Machine-learning estimates, not calculations

- Fm-3m Co2MnAl(100) on Pbca PdSe2(001): ML-predicted r²SCAN+rVV10 (remark: this method failed a lab check: work of separation) work of separation W_sep 2.22 J/m2
- P-3m1 BaMg2Bi2(0001) on Pmc21 AlGaN2(100) [wurtzite (11-20)]: ML-predicted r²SCAN+rVV10 work of separation W_sep 1.16 J/m2
- film of Y(0001) on Ti-terminated Ti2SC(0001): ML-predicted r²SCAN+rVV10 (remark: this method has passed no lab check, and failed one on pairs that react) work of separation W_sep 2.91 J/m2
- I4/mcm Cr5B3(001) on Fm-3m ThN(100): ML-predicted r²SCAN+rVV10 work of separation W_sep 4.05 J/m2
- Fm-3m Fe3Si(110) on I41/a SrZnF4(001): ML-predicted r²SCAN+rVV10 (remark: this method failed a lab check: work of separation) work of separation W_sep 1.16 J/m2
- PaAs2(001) on an AgAuF4(100) substrate: ML-predicted r²SCAN+rVV10 (remark: this method failed a lab check: work of separation) work of separation W_sep 2.88 J/m2
- P63/mmc Pm(0001) on Cmcm V2B3(111): ML-predicted r²SCAN+rVV10 work of separation W_sep 3.3 J/m2
- tetragonal MoO2(100) on a Pd(100) substrate: ML-predicted r²SCAN+rVV10 work of separation W_sep 1.62 J/m2
- monoclinic HfO2(10-1) on a BaTe2(112) substrate: ML-predicted r²SCAN+rVV10 work of separation W_sep 1.05 J/m2
- Ag2F(01-11) on a ZnCl2(100) substrate: ML-predicted r²SCAN+rVV10 (remark: this method failed a lab check: work of separation) work of separation W_sep 0.85 J/m2
- TiO(20-1) on an As(0001) substrate: ML-predicted r²SCAN+rVV10 work of separation W_sep 1.41 J/m2
- Pm-3m ZrIr3(100) on I41/amd In2S3(001): ML-predicted r²SCAN+rVV10 (remark: this method failed a lab check: work of separation) work of separation W_sep 2.36 J/m2